Estimates, from a fitted model

Columns: ML-estimated thermal conductivity [W/(m K)]; ML-estimated mean atomic volume [Å³/atom]; ML-estimated compression modulus [GPa]; ML-estimated Young's modulus [GPa]; ML-estimated Debye temperature θ_D [K]
Mg₃Al₂Ga₆Sb₁₀ is 5.6, 28.8, 52, 65, 260
BaCa₂GeF₁₀ is 1.3, 13.73, 58, 69, 350
PRhO₄ is 12, 11.41, 90, 146, 490
In₀.₅₆Ga₀.₄₄N is 34, 13.50, 150, 194, 470
CrScAs₂ is 5.7, 17.49, 90, 139, 350
K₃FO₅ is 1.2, 17.69, 26, 26.5, 260
NaGaP8S22 is 1.6, 24.9, 15, 21.5, 220
K3GaS3 [R3m] is 1.2, 28.2, 24, 26.0, 230
SrHf₀.₉Zr₀.₁O₃ is 4.0, 13.64, 160, 231, 480
Ca₂.₉₃₈Eu₀.₀₂Mn₀.₀₀₃Fe₀.₀₉₉Al₁.₉₄Si₃O₁₂ is 6.9, 10.42, 170, 260, 810
K₂GaAgF₆ is 1.6, 15.26, 52, 51, 300
Bi₂Se₂.₅Te₀.₅ is 1.0, 29.4, 42, 51, 180
Mg₂Ge₀.₁Si₀.₉ is 4.7, 21.4, 55, 107, 570
BaSnP₂ is 2.7, 28.7, 45, 59, 250
BeGeAsP is 26, 18.45, 90, 142, 460
Hf₃Ni₁₂Sb₃As₄ is 7.9, 14.46, 150, 163, 310
Sc₀.₁₁₂Zr₁.₀₀₈Rh₀.₉₈Sb₀.₉ is 6.7, 20.0, 140, 169, 330
RbVS₂ is 2.0, 24.5, 34, 45.7, 230
LiIn₅Se₈ is 2.1, 27.2, 34, 40.6, 190
ScInSe3 is 1.7, 25.9, 35, 46.8, 200
Tb₂Er₂Lu₂Si₆O₂₁ [C2/m] is 4.0, 12.83, 160, 177, 480
Rb₅Eu₂Si₄O₁₃F is 2.4, 16.33, 68, 86, 340
GaCoSn is 22, 16.60, 120, 150, 350
Al₀.₀₆In₀.₉₄AgTe₂ is 1.2, 32.6, 36, 38.8, 160